| Compound | Symmetry | Case | Method | Remark | Result |
|---|---|---|---|---|---|
| Mg4OSe2S(201) slab | P-4m2 | from the bulk band edges | ML-HSE06 | - | ionization energy 6.43 eV |
| ordered GeSe0.8Te0.2 | R3m | Va_Se defect, defect formation energy minimized over growth conditions | ML-r2SCAN with HSE06 band edges | further charges may be stable | defect formation energy at mid-gap 1.65 eV |